1. Ru1 Sc3 in Immm: ML-DFT (PBEsol) estimated E<sub>g</sub> 0.0 eV